Estimates for ideal, clean interfaces

Compound; Method; Remark; Work of separation [J/m²]
P4/mmm NbRu(110) on R-3m PtTe(0001); surrogate r²SCAN+rVV10; -; 2.39
Co(0001) on MoN(10−11) (δ-MoN structure); surrogate r²SCAN+rVV10; this method has passed no lab check, and failed one on pairs that react; 3.41
Fm-3m PbS (100) covered by C2/m CoGe (110); surrogate r²SCAN+rVV10; this method failed a lab check: work of separation; 1.4
I4/mmm Y₂BiO₂ (101) covered by P4₂/nmc Nb₄O₅ (100); surrogate r²SCAN+rVV10; -; 2.55
Cmcm HfGe₂ (021) covered by Cmcm SrSn (001); surrogate r²SCAN+rVV10; -; 1.24
P6/mmm AlB₂ (0001) covered by Pnma Ni₂Ge (100); surrogate r²SCAN+rVV10; -; 3.16
Pca2₁ ZrO₂ (100) covered by Fm-3m La (110); surrogate r²SCAN+rVV10; this method failed a lab check: work of separation; 1.46
Fd-3m Si(111) on P6322 BaAl2O4(0001); surrogate r²SCAN+rVV10; -; 1.71
P-3m1 Ac₂O₃ (0001) covered by P2/c ZnWO₄ (110); surrogate r²SCAN+rVV10; -; 1.88
Fm-3m LuS (100) covered by Pm-3m HoTl (111); surrogate r²SCAN+rVV10; -; 1.35
Im-3m Fe (100) covered by I4/mmm Y₂BiO₂ (101); surrogate r²SCAN+rVV10; -; 1.56
F-43m CdSe (111)A covered by Pm-3m TiTc (111); surrogate r²SCAN+rVV10; this method failed a lab check: work of separation; 2.6
R-3m RbHoS₂ (11-20) covered by Pm-3m HfRu (110); surrogate r²SCAN+rVV10; this method failed a lab check: work of separation; 1.48
Pnnm OsP₂ (101) covered by P6/mmm YB₂ (11-20); surrogate r²SCAN+rVV10; this method failed a lab check: work of separation; 3.21
Cmm2 V₂MoO₈ (010) covered by R-3 SbI₃ (01-12); surrogate r²SCAN+rVV10; -; 0.36
P3121 Te(10-10) on P-3m1 TiS2(0001); surrogate r²SCAN+rVV10; -; 0.32
C2/m Al₂O₃ (100) covered by I4₁md NbAs (103); surrogate r²SCAN+rVV10; this method failed a lab check: work of separation; 0.37
Au (001) deposited on polar orthorhombic hafnia-type HfO₂ (110); surrogate r²SCAN+rVV10; this method failed a lab check: a work of adhesion's change between two substrates; 1.12
Pm-3m MgPd (100) covered by Fm-3m LaMg₃ (111); surrogate r²SCAN+rVV10; -; 3.13
I-4 Ni₃P (110) covered by Immm V₃B₄ (001); surrogate r²SCAN+rVV10; -; 4.96
I-42d AgGaSe₂ (101) covered by P6₃/mmc C (0001); surrogate r²SCAN+rVV10; this method failed a lab check: work of separation; 0.24
P4₂/mnm IrO₂ (110) covered by P6₃/mmc Re (10-10); surrogate r²SCAN+rVV10; -; 3.59
P-3m1 Pr₂O₂S (0001) covered by Pm-3n V₃Ge (111); surrogate r²SCAN+rVV10; this method failed a lab check: work of separation; 2.4
Immm Rb₂PtS₂ (001) covered by P6₂22 NbGe₂ (10-10); surrogate r²SCAN+rVV10; this method failed a lab check: work of separation; 0.48